Values estimated by a neural network for materials that may not exist (not calculations)

(1 1 0)-oriented BiVO4 surface (space group I41/amd, tetragonal), from the bulk band edges
functional: ML-DFT-r2SCAN
ionization energy: 7.82 eV

(2 1 1)-oriented CdInGaSe4 surface (space group I-4, tetragonal), from the bulk band edges
functional: ML-r²SCAN+rVV10
ionization energy: 6.34 eV